At the ML-DFT (r2SCAN) level, PtAl2 on InAlAs2(001) shows an interface energy E_int of 0.94 J m-2. At the ML-r2SCAN+rVV10 with HSE06 band edges level, Ir (111) in contact with B2O3 (01−11) (trigonal boria type) shows an Ec − EF at the interface of 4.02 eV. According to ML-DFT (r2SCAN), trigonal thallium yttrium molybdenum oxide TlYMo2O8(0001) in P-3m1 has an E_vac − E_VBM of 7.55 eV. At the ML-r2SCAN+rVV10 level, orthorhombic Er-Co-Sn compound ErCoSn in Pnma shows a bulk modulus B of 89 GPa. According to ML-DFT (r2SCAN), Na2Zr(SmO3)2 in P31m (remark: without LO-TO splitting) has a highest-frequency Γ mode without LO–TO splitting of 621 cm^-1. At the ML-r2SCAN+rVV10 level, a bilayer of TaRuSe4 (remark: this method failed a lab check) shows a work of adhesion of 0.360 J m-2. At the ML-r2SCAN+rVV10 level, orthorhombic SrGa2Te2Se2(023) in Cccm shows a surface energy γ of 0.39 J m-2. According to ML-DFT (r2SCAN), orthorhombic Sr2H3Br in Amm2 has a predicted band-gap energy of 3.27 eV. According to ML-DFT (r2SCAN), triclinic Ni-Ru-Rh compound NiRuRh(001) in P-1 has an E_vac − EF of 4.87 eV. According to ML-DFT (r2SCAN), Sr25Ti15Nb10Zn12Ge18 in C2 has a G-modulus of 31.1 GPa. At the ML-r2SCAN+U level, monoclinic CaV(PO4)2 in C2/m shows a G-modulus of 57 GPa. According to ML-r2SCAN with HSE06's shift, amorphous As2Se3 (remark: a learned potential made the glass; this method failed a lab check) has a predicted Tauc gap of 1.56 eV. At the ML-r2SCAN with HSE06 band edges level, a substitutional H impurity at the O site (H(O)) in tetragonal barium tin oxide Ba4Sn3O10 in I4/mmm (remark: further charges may be stable) shows a (+1/0) CTL above the VBM of 3.02 eV. At the ML-RPBE level, the (100) surface of Sc6AsS3 in C2/m shows a RPBE ΔE_ads(*H) of -0.96 eV. At the ML model of a dielectric-dependent hybrid + SOC level, the interface of NaTaO3 with BaTiO3, coherently strained to (001)-oriented NdScO3 (remark: this method failed a lab check) shows a conduction band lineup (second layer measured from the first layer) of -0.51 eV. At the ML-r2SCAN+U level, monoclinic BaCoTeO6 in C2 (remark: without LO-TO splitting) shows a highest-frequency Γ mode without LO–TO splitting of 694 cm^-1. According to ML-r2SCAN+rVV10, tetragonal ordered Cd0.5Hg0.5Cl2 in I41/a (evaluated at temperature T = 300 K) has an isotope-pure lattice thermal conductivity (LTC) of 0.46 W m⁻¹ K⁻¹. At the ML-r2SCAN+U and PBEsol+U level, monoclinic Bi3Sb3MoW2O18 in P21/c shows an ε∞ of 5.71. At the ML-DFT (r2SCAN) level, orthorhombic NdMoO4Br in Pbam shows a hole eff. mass of 1.18 m_0. At the ML-DFT (r2SCAN) level, triclinic hafnium chromium tungsten carbide Hf3Cr4W2C12(101) in P1 shows a surface energy γ of 2.05 J m-2. At the ML-DFT (r2SCAN) level, a neutral Ba vacancy (V(Ba)) in rhombohedral Cs-Ba-Au compound Cs4BaAu6 in R-3c (μ_Ba at the Ba-rich limit) shows a defect formation enthalpy ΔHf of 3.41 eV. At the ML-DFT (r2SCAN) level, a neutral O vacancy (V(O)) in monoclinic Sr16Ta9Sb6WO48 in C2 (μ_O at the O-rich limit) shows a defect formation enthalpy ΔHf of 4.64 eV. At the ML-r2SCAN+rVV10 level, bilayer Al2Ge2O5(OH)4 (group 1) (remark: this method failed a lab check) shows a work of adhesion of 0.402 J m-2. At the ML-r2SCAN+rVV10 level, a tetragonal CuAl2 (101)/tetragonal Cu2ZnSiTe4 (001) stack (remark: this method failed a lab check) shows an interfacial work of separation of 0.91 J m-2. At the ML-DFT (r2SCAN) level, Rb3Au7In10 in P-3m1 shows a formation energy per atom of -0.31 eV atom⁻¹. At the ML-DFT (r2SCAN) level, C34H26 in P-1 (remark: without LO-TO splitting) shows a highest-frequency Γ mode without LO–TO splitting of 3388 cm^-1. At the ML-DFT (r2SCAN) level, platinum containing dissolved chromium at 650 kelvin shows a grain boundary segregation free energy of 0.07 eV. At the ML-r2SCAN+U level, rhombohedral nickel scandium titanium oxide NiSc2TiO6 in R3 shows a bulk modulus B of 189 GPa. At the ML-DFT (r2SCAN) level, the (100) surface of ZnSeO4 in P4/m shows a surface energy γ of 0.31 J m-2. According to ML-r2SCAN+rVV10 with HSE06 band edges, P4/mmm NbRu(101) on R-3m AgScO2(01-12) (remark: this method failed a lab check) has an Ec − EF at the interface of 0.97 eV. At the ML-r2SCAN+rVV10 level, a rhombohedral Ga3PO7 (11-20)/cubic Ca3BiN (100) stack (remark: this method failed a lab check) shows an interfacial work of separation of 2.50 J m-2. At the ML-DFT (r2SCAN) level, trigonal Mg2Te3Pd16Ru in P-31m shows a ħω_p of 2.81 eV.